Formula	Method	Remark	Energy of formation from the elements [eV atom⁻¹]
amorphous Si48Ca32Na11Mg9 oxide	ML-r2SCAN+rVV10	a learned potential made the glass	-3.09
amorphous Bi41La36Si23 oxide	ML-r2SCAN+rVV10	a learned potential made the glass	-2.66
amorphous Sb46Se36Te18	ML-r2SCAN+rVV10	a learned potential made the glass	-0.09
ZnSeS glass (atomic ratio Zn:Se:S = 17:72:11)	ML-r2SCAN+rVV10	a learned potential made the glass	-0.14
amorphous Si46B42Mg12 oxide	ML-r2SCAN+rVV10	a learned potential made the glass	-2.78
Si23.8Mg4.6B3.9Ti3.2O64.5 glass	ML-r2SCAN+rVV10	a learned potential made the glass	-2.94
Ti22Si7Zr4.3O66.7 glass	ML-r2SCAN+rVV10	a learned potential made the glass	-3.26
a-Ge9Hf52Sb39	ML-r2SCAN+rVV10	a learned potential made the glass	-0.38
LaS glass (atomic ratio La:S = 61:39)	ML-r2SCAN+rVV10	a learned potential made the glass	-1.60
a-Sb17Se12Zn33Zr38	ML-r2SCAN+rVV10	a learned potential made the glass	-0.49
Si23.3Hf10O66.7 glass	ML-r2SCAN+rVV10	a learned potential made the glass	-3.15
Zn25.9Hf10.3Ga6.9O56.9 glass	ML-r2SCAN+rVV10	a learned potential made the glass	-2.28
MoZnN glass (atomic ratio Mo:Zn:N = 49:13:38)	ML-r²SCAN	a learned potential made the glass	-0.14
NiSi glass (atomic ratio Ni:Si = 82:18, ρ = 2.062 g/cm³)	ML-r2SCAN+rVV10	a learned potential made the glass	-0.09
a-Ti0.77Al0.23O1.885	ML-r2SCAN+rVV10	a learned potential made the glass	-3.28
La20.1Si10.6B7.2O62.1 glass	ML-r2SCAN+rVV10	a learned potential made the glass	-3.39
amorphous Zr35Ni32Al26La7 oxide	ML-r2SCAN+rVV10	a learned potential made the glass	-3.10
Bi26.2Zr5.5P5.2O63.2 glass	ML-r2SCAN+rVV10	a learned potential made the glass	-1.92
TiSi glass (atomic ratio Ti:Si = 19:81)	ML-r²SCAN	a learned potential made the glass	0.06
Ta18.6Bi7.9Si5O68.5 glass	ML-r2SCAN+rVV10	a learned potential made the glass	-2.70
Zr19.3Si8.3Hf5.7O66.7 glass	ML-r2SCAN+rVV10	a learned potential made the glass	-3.48
Si20.5Ga15.4O64.1 glass	ML-r2SCAN+rVV10	a learned potential made the glass	-2.53
FeCoB glass (atomic ratio Fe:Co:B = 51:11:38)	ML-r²SCAN	a learned potential made the glass	-0.04
In24.2Mg12.9Si4.6O58.3 glass	ML-r2SCAN+rVV10	a learned potential made the glass	-2.23
CoTaB glass (atomic ratio Co:Ta:B = 71:14:15)	ML-r²SCAN	a learned potential made the glass	0.01
Sc27.5B8.2Na7.3O57.1 glass	ML-r2SCAN+rVV10	a learned potential made the glass	-3.35
amorphous Sn46Zn31In16Ga7 oxide	ML-r2SCAN+rVV10	a learned potential made the glass	-1.73
amorphous C86H14 at 2.218 g/cm³	ML-r2SCAN+rVV10	a learned potential made the glass	0.45
amorphous Y70Si30 oxide	ML-r2SCAN+rVV10	a learned potential made the glass	-3.61
SbSeS glass (atomic ratio Sb:Se:S = 43:49:8)	ML-r2SCAN+rVV10	a learned potential made the glass	-0.16
Si17.7Zn14.1In7.5O60.7 glass	ML-r2SCAN+rVV10	a learned potential made the glass	-2.33
amorphous Al59Si20B14Hf7 oxide	ML-r2SCAN+rVV10	a learned potential made the glass	-3.09